Values estimated by a neural network for known or invented materials:

## InCdPS in R3m, Li-for-Cd substitution
an ML model of the study of a defect (r²SCAN+rVV10, against HSE06's band edges, with one trapped carrier's self-interaction removed) results
remark: further charges may be stable
defect's formation energy in mid-gap, under the growth that favours it: 0.71 eV